Within an ML model of a dielectric-dependent hybrid+SOC, the junction between β-Ga₁.₇₅In₀.₂₅O₃ and β-Ga₁.₂₅Al₀.₇₅O₃, pseudomorphic on β-In₀.₂₅Ga₁.₇₅O₃(010) (remark: this method failed a lab check) is found to have a CBO (β-Al₀.₇₅Ga₁.₂₅O₃ − β-In₀.₂₅Ga₁.₇₅O₃) of 0.91 eV.

Within an ML model of a dielectric-dependent hybrid+SOC, the junction between BaSnO₃ and CaZrO₃, pseudomorphic on BaSnO₃(001) (remark: this method failed a lab check) is found to have a VBO (BaSnO₃ − CaZrO₃) of -0.10 eV.